{"compound": "Ag3Ca3GeHf4Zn", "space_group": "P-3m1, #164", "method": "ML-r2SCAN meta-GGA", "reflectance (650 nm) [%]": 54.2}
{"compound": "C19H14O2S3", "space_group": "P-1, #2", "method": "ML-r²SCAN+rVV10 shifted to the HSE06 gap", "onset of direct absorption at 10 per μm [eV]": 2.94}
{"compound": "Y2Pd5P4", "space_group": "Fmmm", "method": "ML-r2SCAN meta-GGA", "reflectance (650 nm) [%]": 46.8}
{"compound": "CdNSb", "space_group": "F-43m, #216", "method": "ML-r²SCAN+rVV10", "Young's modulus [GPa]": 39.3}
{"compound": "AsCs4F", "space_group": "C2/c, #15", "method": "ML-r²SCAN + SOC", "valence spin splitting [meV]": 0.00}
{"compound": "Si0.09375Ge0.90625/Si0.15625Ge0.84375 heterojunction, coherently strained to (110)-oriented GaAs", "method": "ML-HSE06 + SOC", "predicted first layer's gap [eV]": 0.76}
{"compound": "K12Cu2O5", "space_group": "F-43m", "method": "ML-r2SCAN meta-GGA", "largest atomic moment [μB]": 0.133}
{"compound": "beryllium gallium vanadium oxide BeGa2VO6", "space_group": "Pnma, #62", "method": "ML-r²SCAN+U", "magnetisation [T]": 0.108}
{"compound": "Au7Be2CuSbTh2", "space_group": "P-4m2, #115", "method": "ML-r2SCAN meta-GGA", "resistivity times mean free path [×10⁻¹⁶ Ω m²]": 19.3}
{"compound": "CdHoPS", "space_group": "Pmn2_1, #31", "method": "ML-r²SCAN+rVV10", "remark": "4f levels left out", "predicted least direct gap [eV]": 1.50}
{"compound": "O2PuRb2S2Sc", "space_group": "Imm2, #44", "method": "ML-r²SCAN shifted to the HSE06 gap", "birefringence at long wavelengths": 0.177}
{"compound": "Sc2Ni3Zr9 intermetallic", "space_group": "C2/c, #15", "method": "ML-r2SCAN meta-GGA", "rms Fermi velocity [×10⁵ m/s]": 1.63}